Estimated by a model fitted to DFT

crystal & case & method & migration barrier [eV] \\
\hline
rutile GeO$_{2}$ & interstitial indium (In$_{\mathrm{i}}$) diffusion, q=+1 & ML-r2SCAN & 0.57 \\
4H-SiC & vacancy-mediated indium diffusion on the carbon sublattice, q=+3 & estimated r2SCAN & 5.16 \\
diamond-cubic C & vacancy-mediated gallium diffusion on the carbon sublattice, q=-1 & ML-r2SCAN & 8.92 \\
rutile TiO$_{2}$ & interstitial germanium (Ge$_{\mathrm{i}}$) diffusion, q=+2 & ML-estimated HSE06 & 0.91 \\